W3Co (space group P4/mmm, no. 123) by ML-r²SCAN => CIELAB lightness L* 80.3